Surrogate-model predictions

orthorhombic perovskite YScO₃ (001)/orthorhombic perovskite NaMgF₃ (001); surrogate r2SCAN+rVV10; W_sep: 2 J/m²
tetragonal VNi₃ (001)/orthorhombic PdGe (011); surrogate r2SCAN+rVV10; W_sep: 3.3 J/m²
L12-ordered CuAu₃ (100)/orthorhombic KO (111); surrogate r2SCAN+rVV10 (remark: this method failed a lab check: work of separation); W_sep: 0.6 J/m²
Pa-3 PdSb2(100) on Pnnm PtGe2(101); surrogate r2SCAN+rVV10; W_sep: 1.7 J/m²
tetragonal AgTaF₆ (001)/rhombohedral RbErS₂ (0001); surrogate r2SCAN+rVV10; W_sep: 0.6 J/m²
marcasite-type OsSb₂ (010)/orthorhombic Te₂SO₇ (010); surrogate r2SCAN+rVV10; W_sep: 0.3 J/m²
CsCl-type YAg (111)/cubic TiRu (100); surrogate r2SCAN+rVV10; W_sep: 3.5 J/m²
P42/mnm MoO2(101) on Cmmm Ta5B6(010); surrogate r2SCAN+rVV10; W_sep: 3 J/m²
cubic Co₂MnSi (110)/W5Si3-type V₅Si₃ (110); surrogate r2SCAN+rVV10; W_sep: 4.5 J/m²
fcc Cu (111)/trigonal MgBe₂N₂ (0001); surrogate r2SCAN+rVV10 (remark: this method failed a lab check: work of separation); W_sep: 1.1 J/m²
hexagonal TaSi₂ (0001)/orthorhombic SrCaGe (001); surrogate r2SCAN+rVV10 (remark: this method failed a lab check: work of separation); W_sep: 1.8 J/m²
orthorhombic Y₄C₅ (100)/orthorhombic PdGe (011); surrogate r2SCAN+rVV10; W_sep: 2.1 J/m²
monoclinic TaAs₂ (201̄)/rhombohedral RbLuSe₂ (112̄0); surrogate r2SCAN+rVV10 (remark: this method failed a lab check: work of separation); W_sep: 0.6 J/m²
hexagonal Hf₂S (0001)/tetragonal Bi₂O₂Se (101); surrogate r2SCAN+rVV10 (remark: this method failed a lab check: work of separation); W_sep: 3.9 J/m²
body-centered cubic W (111)/orthorhombic HfTe₅ (010); surrogate r2SCAN+rVV10; W_sep: 1.9 J/m²
Pnna BiNbO4(100) on I-42m Zr3GeO8(101); surrogate r2SCAN+rVV10; W_sep: 1.9 J/m²
cubic YPo (100)/tetragonal Mo₅Ge₃ (100); surrogate r2SCAN+rVV10; W_sep: 1.8 J/m²
hexagonal V₂AlC (0001)/orthorhombic CuSe₂ (010); surrogate r2SCAN+rVV10; W_sep: 3.2 J/m²
Pm-3m ZrRu(110) on P63/mmc Mg(10-10); surrogate r2SCAN+rVV10; W_sep: 2.6 J/m²
hexagonal Pm (0001)/cubic LaMg (110); surrogate r2SCAN+rVV10; W_sep: 1.9 J/m²
hexagonal TaSi₂ (101̄1)/cubic GaN (110); surrogate r2SCAN+rVV10 (remark: this method failed a lab check: work of separation); W_sep: 2.3 J/m²
trigonal Ti₂O (0001)/trigonal GeO₂ (101̄0); surrogate r2SCAN+rVV10 (remark: this method failed a lab check: work of separation); W_sep: 5.2 J/m²
cubic YB₁₂ (110)/Cu3Au-type HfIr₃ (110); surrogate r2SCAN+rVV10; W_sep: 5.3 J/m²
P63/mmc V2AlC(0001) on Pnma NiSi(001); surrogate r2SCAN+rVV10; W_sep: 4.4 J/m²
Ta (110) coating on ZnO (112̄0); surrogate r2SCAN+rVV10 (remark: this method failed a lab check: a work of adhesion's change between two substrates); W_sep: 3 J/m²
Al3Sc(111) on N-ended TaN(11−21) (ε-TaN structure); surrogate r2SCAN+rVV10 (remark: this method has passed no lab check, and failed one on pairs that react); W_sep: 2.6 J/m²
tetragonal Fe₂B (001)/3C-Ag (110); surrogate r2SCAN+rVV10; W_sep: 2.4 J/m²
tetragonal FePt (100)/hexagonal LaZn₅ (0001); surrogate r2SCAN+rVV10; W_sep: 3.4 J/m²
tetragonal NbTe₄ (100)/monoclinic Ta₂Se₃ (101̄); surrogate r2SCAN+rVV10; W_sep: 0.4 J/m²
cubic YZn (100)/chalcopyrite CuInTe₂ (103); surrogate r2SCAN+rVV10 (remark: this method failed a lab check: work of separation); W_sep: 2.3 J/m²
TiN(001) on IrO2(110) (rutile structure); surrogate r2SCAN+rVV10 (remark: this method has passed no lab check, and failed one on pairs that react); W_sep: 3.1 J/m²
tetragonal TaAs (001)/ferroelectric orthorhombic HfO₂ (100); surrogate r2SCAN+rVV10 (remark: this method failed a lab check: work of separation); W_sep: 1.2 J/m²